Surrogate-model predictions

wurtzite GaN [P63mc], Ga on N's site next to interstitial O by ML-estimated HSE06 (remark: shallow levels aren't counted) => ε(2+/+) − E_v 1.7 eV
LiTaO3 [R3c], As migration by the vacancy mechanism, rhombohedral, on O's site, paired with a vacancy of O, charge +3 by ML-r²SCAN => migration barrier 2.33 eV
alpha-Al2O3 [R-3c], defect pair of substitutional In on the Al site and substitutional Nb on the Al site by ML-estimated HSE06 => association energy ((In_Al–Nb_Al)³⁻ from In_Al²⁻ + Nb_Al⁻, > 0 is attractive) 0.6 eV
HfO2 [Pca21], defect pair of substitutional In on the Hf site and substitutional La on the Hf site by ML-predicted HSE06 => association energy (n-type limit, E_F = E_c, > 0 is attractive) -0.09 eV
zinc-blende GaAs [F-43m], B on Ga's site next to interstitial Fe by ML-predicted HSE06 (remark: shallow levels aren't counted) => ε(+/0) − E_v 0.79 eV
wurtzite ZnO [P63mc], defect pair of substitutional As on the Zn site and a Zn interstitial by ML-HSE06 => association energy (E_F = E_v + E_g/2, > 0 is attractive) -0.87 eV
diamond-cubic Ge [Fd-3m], defect pair of a substitutional Sb dopant and a vanadium interstitial defect by ML-estimated HSE06 => association energy ((Sb_Ge–vanadium_i)²⁺ from Sb_Ge⁺ + vanadium_i⁺, > 0 is attractive) -0.12 eV
3C-SiC, Sr hopping between interstitial positions, +2 charge state by estimated r²SCAN => migration barrier 2.31 eV
cubic BAs [F-43m], Mo on B's site next to Si on As's site by ML-HSE06 (remark: shallow levels aren't counted) => ε(2+/+) − E_v 0.66 eV
monoclinic ZrO2 [P21/c], defect pair of substitutional Cu on the Zr site and substitutional Hf on the Zr site by ML-HSE06 => association energy (Fermi level at the host's own trapped hole's level, > 0 is attractive) 0 eV
Si2N2O [Cmc21], As on O's site next to P on Si's site by estimated HSE06 => association energy ((As_O–P_Si)²⁻ from As_O⁻ + P_Si⁻, > 0 is attractive) 0.76 eV
zincblende ZnTe, Pd hopping between interstitial positions, +2 charge state by estimated HSE06 => migration barrier 0.65 eV